Predictions of a model fitted to DFT (not calculations).

- CoIn₂O₄ (cobalt indate) (#141), absolute temperature 300 K: ML-r2SCAN+U median lifetime of heat-carrying phonons 48 ps